A fitted model's guesses for real and hypothetical materials.

- YCu5 contact to GaN(000-1): ML-r²SCAN with HSE06 band edges (remark: this method failed a lab check) Φ_Bn 0.6 eV
- rhombohedral CdK4SbP (space group R3m): ML-r²SCAN+rVV10 m_e* 0.3 m0
- ThCu2P2(10-11) [P-3m1] on GaSb(111)A [F-43m]: ML-r²SCAN+rVV10 with HSE06 band edges valence band offset E_v(ThCu2P2) − E_v(GaSb) -0.2 eV
- BaRe2O8 (space group P-3m1), O vacancy, in the growth that favours it most: ML-r²SCAN with HSE06 band edges (remark: further charges may be stable) defect formation energy at mid-gap 1.7 eV